ML estimates for materials that may not exist (not first-principles results).

Mn3H2F8 (space group #12)
functional: ML-r2SCAN+U+rVV10
estimated bandgap volume deformation potential αV: 0.66 eV